Rough figures, taken from calculations and perturbed at random

Task: estimate the approximate DFT-HSE06 result for the complex formed by a substitutional N dopant and a H interstitial in cubic diamond (carbon).
Answer: association energy (N_C^{×} + H_i^{×} -> (N_C-H_i)^{×}, > 0 is attractive) 3.96 eV